# ML estimates for materials that may not exist

Q: What does ML-r²SCAN with HSE06 band edges give for LaCu₂ on an AlGaSb₂ (001) substrate (remark: this method failed a lab check)?
A: The electron barrier height is 0.13 eV.